Predictions of a model fitted to DFT for real and hypothetical materials:

Formula & Functional & Remark & Electron barrier from the first layer into the second [eV] \\
\hline
CdS0.1875Se0.8125/In0.3125Ga0.6875As0.4375Sb0.5625 on GaSb(001) & ML-HSE06 + spin-orbit coupling & this method failed a lab check & 0.14 \\